Approximate values: calculated results with some random noise added.

With the approximate r2SCAN+rVV10 with HSE06 band edges functional, the valence band offset ΔE<sub>v</sub> (positive if lower in GeTe) for Cmc21 Y3GaO6(110) on Fm-3m GeTe(110) works out to about -3.48 eV.
The predicted segregation energy ΔE<sub>seg</sub> vs. bulk for B for Si in plane 3 (site 1, with 4 Si as neighbours) at a contact of amorphous Ti0.50Si0.50 on Si, sample 5, using approximate r2SCAN (Ansatz, on VASP's structure), is about -0.98 eV.
For the change in n-type Schottky barrier height of the P dopant occupying void site 2, surrounded by 1 Ni and 6 Si atoms, in the film of amorphous-Ni<sub>0.50</sub>Si<sub>0.50</sub>-on-Si contact sample 3, approximate HSE06+SOC yields about -0.4 eV.
For a system consisting of vacancy-mediated Si diffusion on the Ti sublattice in rutile titanium dioxide (P4<sub>2</sub>/mnm, No. 136, 4- charge state), the approximate HSE06 maximum E<sub>saddle</sub> among steps that move the dopant is about 1.8 eV.
For ZrSeS on SnS2, approximate r2SCAN+rVV10 with HSE06 band edges gives the conduction band offset ΔE<sub>c</sub> (positive if lower in SnS<sub>2</sub>) as about -0.14 eV.
For the Σ3(111) GB in Mo with interstitial O at site 1 in a 2× supercell, the approximate LDA (VASP, on a learned potential's structure, mesh ang: 32) segregation energy per defect is about -2.70 eV.
The approximate r2SCAN+rVV10 number for the ideal work of separation of Pm-3m SrTiO<sub>3</sub>(110)/P6<sub>3</sub>/mmc YSF(10-10) is about 1.5 J/m².
For He migration by the interstitial mechanism in CaF2 (Fm-3m, fluorite-type, charge 0), the approximate r²SCAN 3D migration barrier is 1.4 eV.
The approximate HSE06 transfer energy from bulk Si to bulk Ge for P substituting for Ge or Si at the Ge/Si(001) heterointerface (1.69 x 10^14 cm^-2) is about 0.4 eV.
According to approximate HSE06, the valence band offset ΔE<sub>v</sub> (positive if lower in InP) for the interface of In0.5Al0.5As on InP(001) equals -0.05 eV.
Note that the approximate HSE06 ΔE<sub>m</sub> ([0 1 0] direction) for migration of the Pd interstitial in β-gallium oxide (C2/m, No. 12, 2+ charge state) is about 1.2 eV.
Modelling As substituting for Ge or Si at the interface of Ge grown on Si<sub>0.25</sub>Ge<sub>0.75</sub>(001) (1.59 x 10^14 cm^-2) (remark: the alloy is an ordered stand-in) with approximate HSE06, one finds that the ΔE<sub>seg</sub> (Si<sub>0.25</sub>Ge<sub>0.75</sub> bulk → interface) is -0.02 eV.
Using approximate HSE06, we find that the ΔE (main interface site → interfacial interstitial site) for interstitial fluorine at the interface of Si<sub>0.5</sub>Ge<sub>0.5</sub> grown on (001)-oriented silicon (1.69 x 10^14 cm^-2) (remark: the alloy is an ordered stand-in) is 0.0 eV.
